crystal, symmetry, system, theory, remark, result
(103) Pt₂CaZr surface, P4/mmm, -, ML-r2SCAN meta-GGA, -, E_ads(H) from r2SCAN -0.67 eV
PtNiGa14, P4/mmm, -, ML-r2SCAN meta-GGA, -, Drude plasma energy ħΩ_p 6.65 eV
β-In₀.₅Al₁.₅O₃/β-Al₁.₂₅In₀.₅Ga₀.₂₅O₃ grown on β-Ga₂O₃(010), -, -, an ML model of a dielectric-dependent hybrid + spin-orbit coupling, this method failed a lab check, Ev(β-Al₁.₅In₀.₅O₃) - Ev(β-Al₁.₂₅In₀.₅Ga₀.₂₅O₃) -0.09 eV
I4/mmm Ca₄As₂O(001) grown on I-42d CuGaSe₂(110), -, -, ML-r2SCAN+rVV10 with HSE06 band edges, -, Ev(Ca₄As₂O) - Ev(CuGaSe₂) 0.13 eV
Al2Zn4Cu3Ni6Pt2, I-4m2, -, ML-r2SCAN meta-GGA, -, Drude plasma energy ħΩ_p 4.90 eV
Pd3Zn22, C2/m, -, ML-r2SCAN meta-GGA, -, modulus of rigidity 47.8 GPa
Pm-3m YZn(110)/Fm-3m KF(100) interface, -, -, ML-r2SCAN+rVV10 with HSE06 band edges, this method failed a lab check, barrier height ΦBn 0.84 eV
TiGa, Pm-3m, (111) surface, ML-r2SCAN meta-GGA, -, vacuum work function 4.21 eV
Co₅Po₄O₁₂F₂, P-1, -, ML-HSE06 hybrid DFT, -, predicted band gap Eg 3.27 eV
(150) SnYSb surface, Cmcm, -, ML-r2SCAN+rVV10, -, vacuum work function 4.29 eV
P-3m1 Rb2PtC2(10-10) on Amm2 BaTiO3(010), -, -, ML-r2SCAN+rVV10 with HSE06 band edges, -, Ev(Rb₂PtC₂) - Ev(BaTiO₃) 3.36 eV
"amorphous Sb-Se-Si (34 at.% Se and 7 at.% Si, balance Sb)", -, -, ML-r2SCAN+rVV10, a learned potential made the glass, formation energy per atom -0.06 eV/atom
YNiZn, P-6m2, -, ML-r2SCAN meta-GGA, -, modulus of rigidity 22.0 GPa
Ge₃OS₂, P2₁/m, -, ML-HSE06 hybrid DFT, -, predicted band gap Eg 1.19 eV
Fm-3m VN(100)/Cm B₄C(010) interface, -, -, ML-r2SCAN+rVV10 with HSE06 band edges, this method failed a lab check, barrier height ΦBn 2.40 eV
ML WS₂/In(001) interface, -, -, ML-r2SCAN+rVV10, -, unrelaxed work of separation W_sep 0.38 J m⁻²
InBiBa₂Se₅, Cmc2₁, gadolinium dopant on a barium site, ML-HSE06 hybrid DFT, further charges may be stable; 4f levels left out, (1+/0) thermodynamic transition level above the valence band edge 1.80 eV
"amorphous Ti-B-W (27 at.% B and 17 at.% W, balance Ti)", -, -, ML-r2SCAN meta-GGA, a learned potential made the glass, volumetric mass density 7.29 g/cm³
C₈H₁₈Cl₂I₂O₂Mn, P-1, -, ML-r2SCAN+rVV10, -, electron band mass 14.8 m0
hcp molybdenum, -, dilute Se impurity, ML-r2SCAN meta-GGA, -, solution energy relative to the elemental solute 1.34 eV
(1-23) BiNa₂Se₃ surface, P-1, -, ML-r2SCAN meta-GGA, -, γ_surf 0.22 J m⁻²
Si0.8125Ge0.0625Sn0.125/ZnSe0.6875Te0.3125 on Si0.59Ge0.41(001), -, -, ML-HSE06 + spin-orbit coupling, this method failed a lab check, Ec(ZnSe₀.₆₈₇₅Te₀.₃₁₂₅) - Ec(Si₀.₈₁₂₅Ge₀.₀₆₂₅Sn₀.₁₂₅) 0.36 eV
Y₂CsAsS₂, P-3m1, "yttrium hopping between interstitial positions, ion charge: 1, path: the easiest", ML-r2SCAN on a learned potential's paths, -, migration energy 1.48 eV
CdVO3F, Pnma, -, ML-r2SCAN meta-GGA, -, formation enthalpy -2.35 eV/atom